Estimates, from a fitted model

# ML-estimated band gap [eV]; ML-estimated rigidity modulus [GPa]; ML-estimated bulk modulus [GPa]
Rb2SnCl5.08Br0.92 | 3.87 6.8 12.8
Ba2Ti0.25Si0.75O4 | 4.16 38 80
Rb2AuGa3 | 0.91 14 28.0
Ba2Al2Se5 | 3.26 17 34.3
CaCo0.9Ni0.1Si2O6 | 3.98 66 118
LiSbSe1.8S0.2 | 0.94 14 29.6
NaCu3Se2 | 1.11 17 47.0
La0.25Sc1.75Se4Zn | 1.37 28 68
CsZnN | 1.41 21 37.1
Li2P2PdSe6 | 1.50 11 24.6
Be3P2 | 1.56 75 98
Cd0.3Ca0.7O | 4.14 69 120
BiN | 0.41 50 76
Rb2Sn2(BrCl)3 | 2.72 7.9 16.6
K2Gd2V2Se9 | 1.00 12 24.5
BaAl2Au2O7 | 2.61 33 75
Sr0.8Ba0.2S2 | 2.62 23 47.5
Sr2ZnCrO6 | 1.72 43 134
SrMn3O4 | 2.60 55 110
K2FeSn3O8 | 2.33 43 100
Cu0.68Ag0.3In0.95Cr0.05Te2 | 0.91 17 40.4
TeCl3OF3 | 3.16 5.4 9.3
Nd2Fe0.3Al0.7CoO6 | 1.84 90 193
Na2CdS2 | 2.85 17 34.7
MgAl2Se4 | 3.46 23 44.3
CsAuCl4 | 2.43 4.9 12.1
ZnW0.9Mo0.1N2 | 1.38 130 257
La1.6Ti0.4O2.28N0.66 | 2.21 69 131
MgZr0.05V0.95O3 | 2.15 50 121
Ba2YTaSe6 | 1.19 23 54
Cs2Na0.7Ag0.3Br2F | 4.53 8 18.0
trigonal Ba3As2ZnO9 (space group P-3m1) | 4.74 40 85